## Ra6Ru2ON6 (space group R-3)
ML-r²SCAN results
v_l: 3.3 km/s

## monoclinic Cu5V (space group C2/m, monoclinic)
ML-r²SCAN results
reflectance at a wavelength of 650 nm: 63 %

## Li4Cd3InBO8 (space group R3m)
ML-r²SCAN results
effective mass of electrons along the crystallographic c axis: 0.4 mₑ

## orthorhombic Dy7Zr2Ga15Ag7Ru (space group Pmm2, orthorhombic)
ML-r²SCAN results
Young modulus: 128 GPa

## tetragonal Pd7GeSi2 (space group I4/mmm, tetragonal)
ML-r²SCAN results
interband ε_2 at 3 eV: 11

## monoclinic Sr6Mn2Zn3Cu9As14 (space group Cm, monoclinic)
ML-r²SCAN results
mean imaginary part of the interband dielectric function from 800 to 2500 nm: 10

## SrMgAs2O7 (space group P-1)
ML-r2SCAN with spin–orbit coupling results
conduction band spin splitting parameter α_c: 0.000 eV Å

## CaZrTeO6 (space group P-31c)
ML-r²SCAN results
Debye characteristic temperature: 455 K

## orthorhombic SrPtSe3 (space group Pnma, orthorhombic)
ML-r2SCAN+rVV10 results
effective mass of holes in the c direction: 1.2 mₑ

## Tb8Ti4Fe5Sb12Rh15 (space group P4/mmm)
ML-r²SCAN results
density of electronic states at ε_F: 0.40 per eV per atom

## monoclinic KGaS3 (space group P21/c, monoclinic)
ML-r2SCAN+rVV10 results
vibrational free energy at 200 K: 13 meV/atom

## AgBeBSe3 (space group I212121)
ML-r2SCAN+rVV10 results
D_calc: 5.5 g/cc

## trigonal BaLaIn2Sc2 (space group P-3m1, trigonal)
ML-r2SCAN+rVV10 results
interband ε_2 at 3 eV: 10

## orthorhombic V4C3O (0 0 1) surface (space group Cmmm, orthorhombic)
ML-r²SCAN results
directionally averaged tensile surface stress: 2.3 N/m

## triclinic La5YPuMg4Sn3 (space group P1, triclinic)
ML-r²SCAN results
Debye characteristic temperature: 217 K

## rhombohedral LaAl2Zn2Ga2 (space group R-3m, rhombohedral)
ML-r²SCAN results
spectral width of the hyperbolic regime: 0.00 eV